Approximate values from a learned model for materials that may not exist (not simulated directly):

ML-RPBE run on tetragonal Y2Si3SbPd15 (P4/m), (111) slab finished: RPBE ΔE_ads(*H) = -0.38 eV